Surrogate-model predictions

Q: What does ML-r2SCAN+rVV10 give for ScSb(100) (Fm3̄m)/La(100) (Fm3̄m)?
A: The work of separation per unit area is 1.7 J/m^2.

Q: What does ML-r2SCAN+rVV10 give for ScB₂(0001) (P6/mmm)/Li₂Te(111) (Fm3̄m) (remark: this method failed a lab check: work of separation)?
A: The work of separation per unit area is 0.96 J/m^2.

Q: What does ML-r2SCAN+rVV10 give for CeO₂(110) (Fm3̄m)/RbSmO₂(101̄4) (R3̄m)?
A: The work of separation per unit area is 1.22 J/m^2.

Task: estimate the ML-r2SCAN+rVV10 result for I4/mcm CuAl2(101) on P6/mmm NbAu2(10-10).
Answer: work of separation per unit area 3.75 J/m^2